This document contains no calculations or measurements, only machine-learned estimates of what each named method would give. Some random noise has been added.

With exchange and correlation described by surrogate r²SCAN+rVV10, the work of separation after relaxation for a layer of Au(111) on a substrate of baryte-structured BaSO4(100) with 1.1e15 Mg atoms per square centimetre sandwiched between them (remark: this method failed a lab check: a work of adhesion's change between two substrates) is about 0.4 J/m².
With the surrogate HSE06 hybrid DFT functional, the pairing energy (positive means attraction) for neutral pair from neutral constituents for the (F<sub>Ge</sub>–N<sub>i</sub>) defect complex in zinc-blende SiGe (ordered arrangement of the alloy atoms) works out to about 4.1 eV.
We consider Sn on Ge's site next to Zn on Ge's site in diamond-cubic Ge (Fd-3m), for which the surrogate HSE06 hybrid DFT binding energy Eb for neutral defects (isolated defects minus complex) is 0.18 eV.
With surrogate HSE06 hybrid DFT, the binding energy (positive if they attract) (between neutral defects) for the indium–platinum complex (In_Ge–Pt_i) in α-Ge is about 1.0 eV.
We consider Be on Ge's site next to F on Ge's site in diamond-cubic Ge (Fd-3m), for which the surrogate HSE06 hybrid DFT association energy (neutral defects, energy cost of separating the pair) is about 1.71 eV.
Surrogate r2SCAN meta-GGA relaxed separation energy per unit area for Ir(001) on rock salt-structured TiN(001) with 13.7 atoms of H per square nanometre where the two meet (remark: not checked against measurements): 0.8 J/m².
The binding energy Eb (neutral defects, energy cost of separating the pair) obtained with surrogate HSE06 hybrid DFT for a pair made of an interstitial Co atom and an interstitial O atom in diamond cubic elemental silicon is 0.46 eV.
Applied to interstitial silver complexed with interstitial boron in zinc-blende GaAs (F-43m, cubic), surrogate HSE06 hybrid DFT gives the E_b for neutral pair from neutral constituents (isolated defects minus complex) as 1.1 eV.
With surrogate HSE06 hybrid DFT, the total binding energy (fully separated minus clustered, neutral charge states throughout) for a dopant-vacancy complex of composition SnGe3V in Si is 2.5 eV.
The predicted association energy for neutral defects (positive means attraction) for Ca on Al's site next to H on O's site in theta-Al2O3 (C2/m), using surrogate HSE06 hybrid DFT, is about 1.5 eV.
The short answer is that the surrogate HSE06 hybrid DFT full dissociation energy (cost of separating the cluster into a vacancy and individual dopants, all neutral) for a complex of one vacancy and one As and two Te on adjoining lattice sites in germanium is about 6.4 eV.
What does surrogate r²SCAN+rVV10 give for the impurity-modified work of separation of Ta(110) bonded to wurtzite-structured AlN(11-20) with B at 8.7 atoms per nm² in between (remark: this method failed its lab check)? about 3.0 J/m².
The binding energy of the complex (neutral pair from neutral constituents, positive if bound) for the As-Al pair (As_O–Al_i) in antiferrodistortive SrTiO3, according to surrogate HSE06 hybrid DFT, is 3.4 eV.
The E$_b$ for neutral defects (energy cost of separating the pair) obtained with surrogate HSE06 hybrid DFT for the bromine–scandium complex (Br$_\text{Ge}$–Sc$_\text{i}$) in zinc-blende SiGe (alloy in an ordered configuration) is 2.37 eV.
[surrogate r2SCAN meta-GGA] The best-site segregation energy (interface minus semiconductor interior) for the Cu_i defect placed at the TiCu2Al (relaxed from COD 1541231)-on-SiGe(110) interface (remark: an idealized interface) is -2.4 eV.
The surrogate r2SCAN meta-GGA number for the segregation energy (final minus initial energy as the dopant leaves the semiconductor interior for the best interface site) of N on the Si sublattice at the plane of contact between Zr5Te4 and Si(110) (remark: an idealized interface) is -3.4 eV.
Result for the Ni interstitial at the Si(111) face beneath a layer of Hf5Si3 (Mn5Si3 type) (remark: an idealized interface), surrogate r2SCAN meta-GGA level, segregation energy (negative when the best interface site is more stable than a site inside the semiconductor): about -1.4 eV.
